A fitted model's guesses for real and hypothetical materials (not calculations):

With ML-HSE06 on a learned potential's paths, we obtain for O vacancy diffusion in orthorhombic TiCa₂O₄ (space group Pbam) (ion charge: -2, path: the easiest) a migration energy of 0.5 eV.
Calculations on the KₓNa₁₋ₓNbO₃ (x = 0.5)/SrₓCa₁₋ₓSnO₃ (x = 0.5) heterojunction, strained to CaZrO₃ (001) with an ML model of a dielectric-dependent hybrid + SOC (remark: this method failed a lab check) yield a valence band discontinuity ΔE_v (positive if higher in K₀.₅Na₀.₅NbO₃) of 0.8 eV.
Calculations on In0.25Ga0.75As/In0.4375Al0.5625As on InP(001) with ML-HSE06 + SOC (remark: this method failed a lab check) yield a conduction band discontinuity ΔE_c (positive if higher in In₀.₄₃₇₅Al₀.₅₆₂₅As) of 0.5 eV.
Calculations on a BaTiO₃ (010) [Amm2]/BP (110) [F4̄3m] junction with ML-r2SCAN+rVV10 with HSE06 band edges yield a valence band discontinuity ΔE_v (positive if higher in BaTiO₃) of -2.9 eV.
Calculations on trigonal SnAl₅Ac₃O₁₄ (space group P3) with ML-DFT-HSE06 yield a predicted E_gap of 5.5 eV.
With ML-DFT-r2SCAN, we obtain for the (101̄1) surface of rhombohedral In₃ZnAsSe₄ (space group R3) an ionization energy of 5.8 eV.
Calculations on rhombohedral SrBa₆O₇ (space group R3̄) with ML-r2SCAN+U yield a predicted E_gap of 2.7 eV.
With ML-DFT-r2SCAN, we obtain for trigonal VBaAsO₆ (space group P312) an electronic part of the relative permittivity (ε_el) of 4.4.